Approximate values: calculated results with some random noise added.

In approximate r²SCAN+rVV10 with HSE06 band edges, the CBO (Mo0.75W0.25Se2 − ZrNBr) associated with 1L-Mo0.75W0.25Se2/1L-ZrNBr is 0.8 eV.
The short answer is that the approximate r²SCAN+rVV10 with HSE06 band edges CBO (MoTe2 − GeH) for MoTe2 on GeH is -0.93 eV.
System: 1L-Bi2Te3/1L-Sb2Te2Se; functional: approximate r²SCAN+rVV10 with HSE06 band edges; CBO (Bi2Te3 − Sb2Te2Se): -0.01 eV.
For 1L-MoTe2/1L-MoSeTe, the CBO (MoTe2 − MoSeTe) expected from approximate r²SCAN+rVV10 with HSE06 band edges is about -0.33 eV.
